Estimates, from a fitted model

Columns: ML-estimated energy of formation [eV/atom]; ML-estimated bulk modulus [GPa]; ML-estimated volume per atom [Å³]; ML-estimated Debye temperature [kelvin]; ML-estimated heat conductivity [W/(m K)]
SBr2 = -0.16, 9.5, 31, 130, 1.50
C2 Br2I = -0.19, 8.3, 37, 110, 0.81
Sr2Mn3O8 = -2.42, 128, 12.4, 470, 3.67
La2Zn2Ta4O15 = -3.08, 139, 12.8, 390, 1.58
La3NiScS7 = -2.07, 71, 22, 300, 1.14
Mg7Pt3 = -0.62, 75, 18.6, 290, 56
ZnB2O4 = -2.52, 195, 8.7, 770, 13.6
LaRe6BrO22 = -1.81, 36.4, 17.2, 230, 1.88
P-1 CsYS3O8 = -2.08, 25.5, 16.8, 260, 1.66
SnAsSe = -0.26, 34.6, 25, 210, 1.51
Li3Al2GaH6N6 = -0.72, 51, 9.3, 590, 3.84
Si2Ag7PS10 = -0.41, 50.0, 21, 210, 0.305
HIO4 = -0.31, 21.2, 12.8, 240, 2.75
Cd3Br7 = -1.07, 19.4, 29, 150, 1.09
NdNi6P4RhO19 = -2.11, 139, 10.8, 540, 3.32
AsH5 = 0.14, 5.0, 12.8, 210, 3.50